Learned estimates of DFT results (not first-principles results)

Compound; Symmetry; System; Theory; Remark; Result
Sc2PdSi2; C2/m; (100) face; ML-DFT-r2SCAN; -; work function Φ 3.2 eV
SnSe; Pnma; Sn hopping between interstitial positions, ion charge: 2, path: the easiest; ML-r²SCAN+rVV10 on a learned potential's paths; -; activation barrier for hopping 0.2 eV
In2Te; R-3m; (10-11) surface; ML-r²SCAN+rVV10; -; γ_surf 0.4 J/m²
non-crystalline Al0.4Zr0.39Si0.21O1.8; -; -; ML-r²SCAN+rVV10; a learned potential made the glass; Young's modulus (Y) 122 GPa
Ba3PtN; P-6m2; -; ML-DFT-r2SCAN; without LO-TO splitting; maximum zone-center phonon frequency (no LO-TO splitting) 328 cm^-1
cubic CaTe (100)/cubic BAs (110) heterojunction; -; -; ML-r²SCAN+rVV10 with HSE06 band edges; -; VBO (CaTe relative to BAs) -0.4 eV
CsK2Yb3I6; P21; -; ML-r²SCAN+rVV10; -; hole eff. mass 35 m_e
MgZnSe2; P-4m2; neutral Mg vacancy, Mg-rich limit; ML-DFT-r2SCAN; -; E_f 5.4 eV
Zr7SnO16; P1; Mn substitutional on Zr; ML-r²SCAN with HSE06 band edges; further charges may be stable; (+/0) charge transition level above the VBM 1.0 eV
CaZn4S5; P3m1; -; ML-DFT-r2SCAN; -; electronic contribution to the dielectric constant from r2SCAN 5.1
ML MoSe2 contacted by Pt (110); -; -; ML-r²SCAN+rVV10; -; ideal work of separation (unrelaxed) 1.5 J/m²
HfC on AlAs(001); -; -; ML-DFT-r2SCAN; -; interface energy 1.1 J/m²